# Properties predicted by machine learning for real and hypothetical materials

Formula & Space group & System & Functional & Remark & Result \\
\hline
CuCdInS3 & Cm & S vacancy & an ML model of the study of a defect (r²SCAN, against HSE06's band edges) & further charges may be stable & defect formation enthalpy at mid-gap E_F under the growth conditions most favourable to the defect 1.3 eV \\
Lu2TaSe6 & P-31m & - & ML-r²SCAN+D4 & - & shear modulus G 14 GPa \\
Ca₂GaCu₅Au₃ & #164 & - & ML-r²SCAN & - & K_0 89 GPa \\
non-crystalline 96HfO₂·4ZrO₂ & - & - & ML-r²SCAN+rVV10 & a learned potential made the glass & mass density ρ_m 9.4 g cm⁻³ \\
amorphous Si61Y39 oxynitride with 14% N & - & - & ML-r²SCAN with HSE06's shift & a learned potential made the glass; this method failed a lab check & estimated Tauc optical gap 5.4 eV \\
non-crystalline As₁₅S₅₁Se₃₄ & - & - & ML-r²SCAN+rVV10 & a learned potential made the glass & mass density ρ_m 3.2 g cm⁻³ \\
CuZn on GaN(10-10) & - & - & ML-r²SCAN with HSE06 band edges & this method failed a lab check & Schottky barrier height for electrons 1.3 eV \\
a-Al₀.₆Si₀.₄O₁.₀₃N₀.₄₄ in contact with 4H-SiC & - & - & ML-r²SCAN with hybrid band edges & a learned potential made the glass; this method failed a lab check & conduction band offset E_c(Al₀.₆Si₀.₄O₁.₀₃N₀.₄₄) − E_c(4H-SiC) 1.4 eV \\
Sb(01-12)–monolayer GeSe interface & - & - & ML-r²SCAN+rVV10 & - & unrelaxed work of adhesion 0.4 J m-2 \\
amorphous Si64Al19P17 oxide & - & - & ML-r²SCAN & a learned potential made the glass & static dielectric constant ε_0 4.2 \\
MgSe0.75Te0.25/GaSb on GaSb(001) & - & - & ML-HSE06+SOC & this method failed a lab check & valence band offset E_v(MgSe₀.₇₅Te₀.₂₅) − E_v(GaSb) -1.9 eV \\
Ba₇Tl₂Ga₁₄Ge₈S₄₆ & #15 & gallium antisite on the sulfur site & ML-DD-RSH-CAM & further charges may be stable & E(-1/0) - E_VBM 2.3 eV \\
Hf4Mg3Ti2C3N6 & I-4m2 & - & ML-r²SCAN & - & shear modulus G 175 GPa \\
Ca4In4Ag15Sb15 & R-3m & (0001) surface & an ML model of the study of adsorption in HSE06+D4 (starting from r²SCAN+rVV10's structures) & - & O adsorption energy (HSE06+D4) 1.2 eV \\
Si24H28F10N2O6 & P-1 & - & ML-r²SCAN+rVV10 & - & effective mass of electrons 3 mₑ \\
non-crystalline 50Lu₂O₃-50In₂O₃ (mol%) & - & - & ML-r²SCAN & a learned potential made the glass & static dielectric constant ε_0 16 \\